Estimates from a network trained on simulations

- Pd3S2 (space group #155), (10-11) surface: ML-DFT-r2SCAN adsorption energy of O by r2SCAN 1.89 eV
- In5PdLa (space group #123), (112) surface: ML-DFT-r2SCAN adsorption energy of H by r2SCAN -0.05 eV
- Rh4Mg2Dy2SrBa2 (space group #189), (11-21) surface: an ML model of the study of adsorption in HSE06+D4 (starting from r2SCAN's structures) adsorption energy of Cl by HSE06+D4 -2.89 eV
- Fe31Si12 (space group #150), (10-11) surface: ML-DFT-r2SCAN adsorption energy of H by r2SCAN -0.82 eV
- CoTa4Ge (space group #65), (110) surface: ML-DFT-r2SCAN adsorption energy of F by r2SCAN -2.24 eV
- Ca7Ta2O12 (space group R32), (01-12) surface: ML-DFT-r2SCAN adsorption energy of NH3 by r2SCAN -1.23 eV
- Ga4ZnPt15 (space group #123), (100) surface: ML-RPBE adsorption energy of O by RPBE 1.12 eV
- WLaO4Br (space group #12), (001) surface: ML-RPBE adsorption energy of H by RPBE 0.84 eV
- Sc3SiIr (space group #99), (001) surface: an ML model of the study of adsorption in HSE06+D4 (starting from r2SCAN's structures) adsorption energy of OH by HSE06+D4 -1.99 eV
- CoNi2S4 (space group #227), (100) surface: ML-RPBE adsorption energy of H by RPBE -0.10 eV
- Sn3Nb2Ti4C3 (space group #15), (110) surface: an ML model of the study of adsorption in HSE06 (starting from r2SCAN's structures) adsorption energy of H by HSE06 -0.54 eV
- Tl2CuSb (space group #160), (11-20) surface: ML-DFT-r2SCAN adsorption energy of CH3 by r2SCAN 1.05 eV
- Ga11Zn3TiBa (space group #166), (0001) surface: an ML model of the study of adsorption in HSE06 (starting from r2SCAN's structures) adsorption energy of S by HSE06 -1.13 eV
- CdAuCs6 (space group #38), (113) surface: ML-DFT-r2SCAN adsorption energy of H by r2SCAN -0.26 eV
- Y2NiSb2 (space group Cmc21), (130) surface: an ML model of the study of adsorption in HSE06+D4 (starting from r2SCAN's structures) adsorption energy of S by HSE06+D4 -2.62 eV
- ordered Hf0.5Zr4.5Y (space group #123), (001) surface: ML-RPBE adsorption energy of OOH by RPBE 1.64 eV